Estimated by a model fitted to DFT

Within ML-predicted HSE06, the Sb_C-C_i complex in C (Fd-3m) (remark: shallow levels aren't counted) is found to have a +2/+1 level below the conduction band minimum of 5.21 eV.
A complex of Cu replacing a Ga atom and Y in place of one Ga atom in beta-Ga2O3 (C2/m) was studied in surrogate HSE06 (remark: shallow levels aren't counted), where its ε(+1/0) measured down from the conduction band edge equals 3.6 eV.
The Li_Si-Li_i pair in α-quartz SiO2 was studied in ML-estimated HSE06 (remark: shallow levels aren't counted), where its E_C − ε(0/-1) equals 5.22 eV.
Within ML-HSE06, Ge on Ga's site next to a vacancy of Ga in zinc-blende GaP (F-43m) (remark: shallow levels aren't counted) is found to have an energy of the -1/-2 transition below the conduction band bottom of 1.41 eV.
A nearest-neighbor pair of Sc substituting for Ge and S replacing an O atom in quartz-type GeO2 was studied in ML-predicted HSE06 (remark: shallow levels aren't counted), where its charge transition level (0/-1) below the conduction band minimum equals 2.54 eV.
The first-neighbour pair formed by Y at a site normally held by Hf and one O atom in an interstitial position in HfZrO4 (Pc) (an ordered alloy) was studied in ML-estimated HSE06 (remark: shallow levels aren't counted), where its transition level below conduction band (+2/+1) equals 5.01 eV.
Na at a Cu site next to Te at an O site in cuprite Cu2O was studied in surrogate HSE06 (remark: shallow levels aren't counted), where its E_C − ε(+1/0) equals 1.54 eV.
Within ML-HSE06, antimony substituting for tin beside calcium substituting for tin in rutile SnO2 (remark: shallow levels aren't counted) is found to have a transition level below conduction band (+1/0) of 2.35 eV.
Within ML-HSE06, a single S atom replacing As as a nearest neighbour of the N interstitial in zinc-blende GaAs (remark: shallow levels aren't counted) is found to have a transition level below conduction band (+1/0) of 1.29 eV.
Within estimated HSE06, Cd on Ga's site next to interstitial Ni in wurtzite GaN (remark: shallow levels aren't counted) is found to have a 0/-1 level below the conduction band minimum of 0.8 eV.
The Bi_Si-Co_i complex in Si-I was studied in ML-HSE06 (remark: shallow levels aren't counted), where its ε(+2/+1) measured down from the conduction band edge equals 0.43 eV.